Crystal, Symmetry, Method, Remark, Result
Co2Pt2Rh, P4/m, ML-r²SCAN, -, ⟨ε2^inter⟩ (800–2500 nm) 62.3
Ga(010)/Ca-terminated CaSnO3(010) interface, -, ML-r2SCAN+rVV10, this method failed a lab check, Young contact angle θY 105 degrees